According to ML-r2SCAN, PdSi2 (space group Pa-3, #205) (remark: without LO-TO splitting) has a highest Γ-point phonon frequency of 359 1/cm.